Output of a DFT surrogate for materials that may not exist (not first-principles results).

ML-r2SCAN run on SnZrCu2 in Fm-3m finished: formation energy = -0.18 eV atom⁻¹